Neural-network predictions for known or invented materials (not simulated directly).

Calculations on Y2Ag3BiSe6 (space group C2/m) with ML-r²SCAN yield an average electron effective mass of 0.41 m0.

With ML-r²SCAN with HSE06 band edges, we obtain for a calcium-on-aluminum antisite (Ca_Al) in Al2CaO4 (space group #74) (remark: further charges may be stable) a (0/+1) charge transition level above the VBM of 0.61 eV.

Calculations on a-As48Te36Sn16 with ML-r²SCAN with HSE06's shift (remark: a learned potential made the glass; this method failed a lab check) yield a predicted optical gap E_opt from Tauc extrapolation of 0.41 eV.

With ML-r²SCAN, we obtain for Sc2MgAg (space group P4/mmm) a resistivity ρ at 300 K of 28.9 uOhm cm.

Calculations on HfLaNbO5 (space group #61) with ML-r²SCAN, quasi-harmonic to first order yield a r2SCAN-calculated average linear thermal expansivity at T = 300 K of 5.7 ppm/°C.

Calculations on CdO6PbTe (space group #149) with ML-r²SCAN+rVV10 yield a modulus of elasticity in shear of 44.4 GPa.

Calculations on Al5InAg12PdAu5 (space group Immm) with ML-PBEsol yield a bulk modulus of 124 GPa.

Calculations on CsS3Ta (space group #186) (calculated at 300 K) with ML-r²SCAN+rVV10 yield a κ_L (isotopically pure) of 1.84 W m-1 K-1.

Calculations on PdSn4 on c-BN(110) with ML-r²SCAN with HSE06 band edges (remark: this method failed a lab check) yield a Φ_Bn of 2.25 eV.

With ML-HSE06 with spin–orbit coupling, we obtain for a GaP0.375As0.625/In0.3125Al0.6875As0.6875P0.3125 heterostructure, pseudomorphic on GaAs(001) (remark: this method failed a lab check) a band offset CBM(In0.3125Al0.6875As0.6875P0.3125) − CBM(GaAs0.625P0.375) of -0.04 eV.

Calculations on Bi2Ni2O12PdSr2Ti (space group #2) with ML-HSE06 yield a predicted band gap E_g of 1.41 eV.

With ML-HSE06, we obtain for BBi2P (space group #29) a predicted band gap E_g of 0.00 eV.